{"formula": "non-crystalline Al-W-Hf-Zr-O (cation ratio Al:W:Hf:Zr = 47:44:5:4)", "xc": "ML-r2SCAN+rVV10", "remark": "a learned potential made the glass", "per-atom formation energy [eV per atom]": -2.70}
{"formula": "γ-Sr2GeSe4(010) on top of rhombohedral BiFeO3(11-20)", "xc": "ML-r2SCAN+rVV10", "remark": "this method failed a lab check", "ideal work of separation (W_sep) [J m-2]": 0.98}
{"formula": "fcc Ga", "case": "zinc dissolved at low concentration", "xc": "ML-r2SCAN", "solution energy relative to the elemental solute [eV]": 0.18}
{"formula": "Bi2Se3", "sg": "Pnma, orthorhombic", "case": "Si interstitial defect (Si_i)", "xc": "an ML model of the study of a defect (r2SCAN+rVV10, against HSE06's band edges)", "remark": "further charges may be stable", "defect formation energy at mid-gap under the most favorable growth conditions [eV]": 0.54}